{"compound": "Zn2Si2SbP3", "space_group": "C2", "system": "(001)-oriented surface", "method": "ML-r²SCAN+rVV10", "ionisation energy [eV]": 4.90}